Machine-learning estimates, not calculations

ML-r²SCAN+rVV10 run on SrAgP (10-10) covered by ThO2 (110) finished: W_sep = 0.69 J/m²
ML-r²SCAN+rVV10 run on Cu2O (111) (cuprite type) with a Pd (001) overlayer (remark: this method failed a lab check: a work of adhesion's change between two substrates) finished: W_sep = 2.25 J/m²
ML-r²SCAN+rVV10 run on RbN3 (001) covered by Ge (100) finished: W_sep = 0.66 J/m²
ML-r²SCAN+rVV10 run on Pm-3m LaPd3(100) on Cmc21 Sr2Nb2O7(010) (remark: this method failed a lab check: work of separation) finished: W_sep = 1.2 J/m²
ML-r²SCAN+rVV10 run on RbI (110) covered by ferroelectric orthorhombic ZrO2 (100) finished: W_sep = 0.43 J/m²
ML-r²SCAN+rVV10 run on YH2 (111) covered by Ag2F (01-11) finished: W_sep = 2.51 J/m²
ML-r²SCAN+rVV10 run on Fm-3m NiO(100) on I-42d AgAlTe2(101) finished: W_sep = 0.62 J/m²
ML-r²SCAN+rVV10 run on cubic Pr2O3 (110) covered by CoPt (001) (remark: this method failed a lab check: work of separation) finished: W_sep = 2.02 J/m²
ML-r²SCAN+rVV10 run on Fm-3m PmPo(100) on P-6m2 TaN(10-10) finished: W_sep = 1.5 J/m²
ML-r²SCAN+rVV10 run on Ti5Si3 (0001) covered by Rh (111) finished: W_sep = 5.76 J/m²
ML-r²SCAN+rVV10 run on C2/m Nb2Se(001) on Pm-3m TiRu(110) finished: W_sep = 2.3 J/m²
ML-r²SCAN+rVV10 run on MgS (100) covered by TiSi2 (021) (Cmcm) (remark: this method failed a lab check: work of separation) finished: W_sep = 0.39 J/m²
ML-r²SCAN+rVV10 run on fcc Co (110) covered by AcH2 (111) finished: W_sep = 2.55 J/m²
ML-r²SCAN+rVV10 run on Ta (100) covered by Ta5Si3 (110) finished: W_sep = 4.56 J/m²
ML-r²SCAN+rVV10 run on P21/m ZrTe3(10-1) on I-42d ZnGeP2(101) (remark: this method failed a lab check: work of separation) finished: W_sep = 0.64 J/m²
ML-r²SCAN+rVV10 run on Ga2O3 (11−20) (corundum structure) with an Al (111) overlayer (remark: this method failed a lab check: a work of adhesion's change between two substrates) finished: W_sep = 1.83 J/m²
ML-r²SCAN+rVV10 run on LaNi2 (100) covered by TiTc (111) finished: W_sep = 3.65 J/m²
ML-r²SCAN+rVV10 run on Ni3Si (100) covered by V3Si (110) finished: W_sep = 5.14 J/m²
ML-r²SCAN+rVV10 run on hexagonal MoS2 (0001) covered by 4H SiC (0001)B finished: W_sep = 0.65 J/m²
ML-r²SCAN+rVV10 run on Si3N4 (10−10) (α-silicon nitride structure) with a Ru (0001) overlayer (remark: this method failed its lab check) finished: W_sep = 2.8 J/m²
ML-r²SCAN+rVV10 run on P-3m1 Ta2C(10-10) on I41md NbP(001) finished: W_sep = 5.18 J/m²
ML-r²SCAN+rVV10 run on BaO-terminated BaZrO3 (001) (cubic perovskite type) with an Ag (001) overlayer (remark: this method failed a lab check: a work of adhesion's change between two substrates) finished: W_sep = 0.61 J/m²
ML-r²SCAN+rVV10 run on Ir (111) covered by Fe (111) finished: W_sep = 4.59 J/m²
ML-r²SCAN+rVV10 run on Ca2PI (0001) covered by RuAl (111) (remark: this method failed a lab check: work of separation) finished: W_sep = 0.88 J/m²